Machine-learning estimates (not simulated directly).

With ML-r2SCAN, we obtain for Pt3CoGe4 (space group Pm, no. 6) a shear modulus G of 71 GPa. With ML-HSE06, we obtain for Sn15SiS32 (0001) (space group R-3m, no. 166) (from the bulk band edges) an ionization potential of 7.2 eV. With ML-PBEsol, we obtain for La5Te2S5 (space group C2/m, no. 12) a compression modulus of 63 GPa. With ML-RPBE, we obtain for Zr3ScN4 (111) (space group Cmmm, no. 65) a hydrogen adsorption energy calculated with the RPBE functional of -0.1 eV. With ML-r²SCAN+rVV10, we obtain for amorphous Sb22S14Ge11Se53 (remark: a learned potential made the glass) a Young's modulus E of 17 GPa. Calculations on R3c BaB2O4(11-20) on I41/amd In2S3(001) with ML-r²SCAN+rVV10 with HSE06 band edges yield a valence-band edge of BaB2O4 above that of In2S3 of -1.8 eV. Calculations on Tl6Te15Au2S3 (space group C2) with ML-r2SCAN yield a ΔEf of -0.2 eV atom⁻¹. With ML-HSE06+SOC, we obtain for the GaAsP (P content 12.5%)/GaAsP (P content 50%) heterojunction, (001) orientation, at the in-plane lattice constant of GaAs0.25P0.75 (remark: this method failed a lab check) a conduction-band edge of GaAs0.5P0.5 above that of GaAs0.875P0.125 of 0.1 eV.